Surrogate-model predictions

Crystal & Method & Remark & Work of separation [J/m²] \\
\hline
P63/mmc Re(10-10) on Fm-3m Cu(110) & ML-predicted r²SCAN+rVV10 & - & 3.74 \\
Fm-3m Ni(111) on Fddd BaAu2P4(001) & ML-predicted r²SCAN+rVV10 & this method failed a lab check: work of separation & 3 \\
TiPtGe(100) [F$\bar{4}$3m] covered by SmRh(111) [Pm$\bar{3}$m] & ML-predicted r²SCAN+rVV10 & this method failed a lab check: work of separation & 3.34 \\
Cmcm LaRh(010) on P-4m2 Ga2AsP(112) [zincblende (110)] & ML-predicted r²SCAN+rVV10 & this method failed a lab check: work of separation & 1.45 \\
P6/mmm ZrB2(10-11) on Pm-3m LuPd(100) & ML-predicted r²SCAN+rVV10 & - & 2.97 \\
Sr(111) on TiSi(001) & ML-predicted r²SCAN+rVV10 & this method has passed no lab check, and failed one on pairs that react & 1.52 \\
V$_{3}$Sb(111) [Pm$\bar{3}$n] covered by PrB$_{6}$(111) [Pm$\bar{3}$m] & ML-predicted r²SCAN+rVV10 & - & 2.95 \\
CaGeN$_{2}$(001) [I$\bar{4}$2d] covered by YCuS$_{2}$(100) [Pnma] & ML-predicted r²SCAN+rVV10 & - & 1.21 \\
Co(111) [Fm$\bar{3}$m] covered by Ti$_{5}$Si$_{4}$(101) [P4$_{1}$2$_{1}$2] & ML-predicted r²SCAN+rVV10 & - & 3.96 \\
Sb$_{2}$S$_{3}$(100) [Pnma] covered by Ga(001) [Cmce] & ML-predicted r²SCAN+rVV10 & this method failed a lab check: work of separation & 0.43 \\
Ba$_{3}$TiS$_{5}$(001) [I4/mcm] covered by Ni$_{3}$Se$_{2}$(10$\bar{1}$1) [R32] & ML-predicted r²SCAN+rVV10 & this method failed a lab check: work of separation & 0.86 \\
Mo(110) on CoSi$_{2}$(111) & ML-predicted r²SCAN+rVV10 & this method has passed no lab check, and failed one on pairs that react & 4.36 \\